formula, functional, unrelaxed work of separation [J/m²]
SnS₂ monolayer/Bi (011̄2) interface, ML-r²SCAN+rVV10, 0.34
MoSe₂ monolayer/RuAl (110) interface, ML-r²SCAN+rVV10, 1.36
Bi₂Te₃ monolayer/Zn (101̄0) interface, ML-r²SCAN+rVV10, 0.42
GaTe monolayer/Ru (112̄0) interface, ML-r²SCAN+rVV10, 2.28
BiOI monolayer/Td-WTe₂ interface, ML-r²SCAN+rVV10, 0.21
monolayer WSSe (Se side down) on TiC(100), ML-r²SCAN+rVV10, 0.42
GaSe monolayer/Cd (101̄0) interface, ML-r²SCAN+rVV10, 0.30
BiOCl monolayer/Tl (0001) interface, ML-r²SCAN+rVV10, 0.33
MoS₂ monolayer/CoSi₂ (111) interface, ML-r²SCAN+rVV10, 0.37
PdS₂ monolayer/As (011̄2) interface, ML-r²SCAN+rVV10, 0.34
SnO monolayer/MoSi₂ (110) interface, ML-r²SCAN+rVV10, 1.30
SnSe₂ monolayer/Rh (110) interface, ML-r²SCAN+rVV10, 4.80
monolayer ZrSe3 on Nb2CS2, ML-r²SCAN+rVV10, 0.33
InSe monolayer/Ca₂N interface, ML-r²SCAN+rVV10, 2.38
PtSe₂ monolayer/Tl (0001) interface, ML-r²SCAN+rVV10, 0.59
α-In₂Se₃ monolayer (tetrahedral In down)/Ti₂CCl₂ interface, ML-r²SCAN+rVV10, 0.22